{"compound": "Ir2 Mg1 Mo1", "space_group": "P4/mmm", "method": "ML-r²SCAN, quasi-harmonic to first order", "direction-averaged linear expansion coefficient αL(300 K) computed with the r2SCAN functional [10⁻⁶/K]": 8.6}
{"compound": "YTlAsS5", "space_group": "P21/c", "system": "at 300 K", "method": "ML-r²SCAN+rVV10", "isotopically pure κph [W/m·K]": 0.59}
{"compound": "CuAlAs2", "space_group": "P-421m", "system": "(001) surface", "method": "ML-r²SCAN+rVV10", "ionisation energy [eV]": 5.08}
{"compound": "CsScSeS", "space_group": "R3m", "method": "ML-r²SCAN+rVV10", "bulk modulus K [GPa]": 50.1}
{"compound": "I8 Mn2 Pb1", "space_group": "C2/m", "method": "ML-r²SCAN+U+rVV10", "average electron effective mass [m_e]": 1.35}
{"compound": "amorphous La42Al34Sn21Zr3 oxide", "method": "ML-r²SCAN with HSE06's shift", "remark": "a learned potential made the glass; this method failed a lab check", "predicted Tauc gap [eV]": 4.62}
{"compound": "MnSiP2", "space_group": "Pmc21", "method": "ML-r²SCAN", "ħω_p [eV]": 1.11}
{"compound": "TiAl₃/Ge (001) contact", "method": "ML-r²SCAN with HSE06 band edges", "remark": "this method failed a lab check", "barrier height ΦBn [eV]": 0.43}